| formula | symmetry | method | B0 [GPa] |
|---|---|---|---|
| tetragonal SrW4C5 | P4/mmm | ML-r2SCAN+rVV10 | 230 |
| Au2AlMg | R-3m | ML-r2SCAN | 110 |
| monoclinic Ti5LuC5 | Cm | ML-r2SCAN | 197 |
| monoclinic RuIrGe5Te | C2/m | ML-r2SCAN | 113 |